Estimates, from a fitted model

# ML-estimated electrical resistivity [microhm-centimetres]; ML-estimated melting point T_m [kelvin]
LaMgZn2: 35.4 1070
Ni0.35Pt0.65: 10.1 1755
RuFeGa: 85 1455
ScSi$_3$: 30.9 1342
Tm$_3$Al$_4$Cu$_4$: 30.4 1327
Ag(NiSe)$_2$: 91 1091
Ir$_2$FeGa [I4/mmm, tetragonal]: 37.9 1672
FeGeRh$_2$: 32.4 1505
Co$_{1.85}$Fe$_{0.15}$Ge: 120 1302
LuGe$_3$: 35.8 1229
Ti$_2$Al$_{0.4}$In$_{4.6}$: 43.9 1221
MgCu$_2$As$_2$: 68 1102
LuNiIn: 52 1493
ScTl$_3$: 21.2 1034
Ta$_4$N$_3$: 46.3 2661
ZrScInC: 35.7 2005
ScV$_6$Bi$_6$: 204 1291
Eu$_6$Ni$_{25}$S$_{27}$: 160 1372
Pr(Bi3Ag)4: 113 743
Y5Rh2Mg4: 85 1121
YMnGa$_4$: 49.8 1251
TaGe$_3$Pd: 91 1284
Ta$_5$S$_8$: 260 1773
Ti$_3$Si$_2$Ge: 54 2008
BaFeCoAs$_2$: 123 1432
C3V: 100 2256
Zr2Co2Ni2B2Ir: 109 1701
DySiAu: 103 1787
Y$_6$FeSi$_2$: 206 1604
LuNiGe$_4$: 41.5 1188
Mn0.95Cu0.05: 103 1444
TbVNi4 [Pbam]: 59 1451